1. Si2NiTe8Pd [P2/m]: ML-r2SCAN+rVV10 formation energy from the elements -0.12 eV per atom
2. Mn3Y2Zn [#166]: ML-r²SCAN formation energy from the elements -0.13 eV per atom